Values estimated by a neural network for known or invented materials (not calculations)

Compound, Space group, Theory, High-frequency dielectric constant ε_∞
Ba2LaRuO6, "C2/m, no. 12", ML-r²SCAN, 5.58